Estimated by a model fitted to DFT

When Pna21 MgSiN2(010) on Pnma GdScO3(110) is calculated with ML-predicted r²SCAN+rVV10, the work of separation (WoS) is 2.37 J/m^2.
When MoC(10-10) on top of YSF(0001) is calculated with ML-predicted r²SCAN+rVV10 (remark: this method failed a lab check: work of separation), the work of separation (WoS) is 0.46 J/m^2.
When WSi2(001) on top of Pa(110) is calculated with ML-predicted r²SCAN+rVV10, the work of separation (WoS) is 3.69 J/m^2.
We ran ML-predicted r²SCAN+rVV10 on ZrW2(111) on top of RuTe2(111) (remark: this method failed a lab check: work of separation) and found that its work of separation (WoS) is 3.78 J/m^2.
We ran ML-predicted r²SCAN+rVV10 on Sn(100) on top of TiRe(111) and found that its work of separation (WoS) is 3.58 J/m^2.
We ran ML-predicted r²SCAN+rVV10 on Pm-3m ThRh3(111) on Pnma TlAgTe(101) (remark: this method failed a lab check: work of separation) and found that its work of separation (WoS) is 1.9 J/m^2.
We ran ML-predicted r²SCAN+rVV10 on MnIr(112) on top of Co2FeAl(100) and found that its work of separation (WoS) is 4.26 J/m^2.
We ran ML-predicted r²SCAN+rVV10 on F-43m ThNiSn(110) on Fm-3m SrTe(100) and found that its work of separation (WoS) is 0.87 J/m^2.